Machine-learning estimates, not calculations

ML-estimated DFT-HSE06 gives the (Cuᵢ + Liᵢ) complex in c-Si a complex binding energy for Cuᵢ (q = 0) + Liᵢ (q = +1) + e⁻ → (Cuᵢ-Liᵢ) (q = 0) (energy released on pairing) of 0.41 eV.
ML-DFT-HSE06 predicts that the (Be_Ga + Te_N) complex in wurtzite GaN [#186] has a complex binding energy for neutral pair from neutral constituents (energy released on pairing) of 4.34 eV.
estimated DFT-HSE06 predicts that the (F_O + Sr_Al) complex in theta-Al₂O₃ [#12] has a complex binding energy for neutral pair from neutral constituents (energy released on pairing) of 6.57 eV.
ML-DFT-HSE06 predicts that Te on O's site next to interstitial O in HfO2 [Pca21] has a complex binding energy for Te_O (q = -2) + Oᵢ (q = -2) → (Te_O-Oᵢ) (q = -4) (energy released on pairing) of 0.56 eV.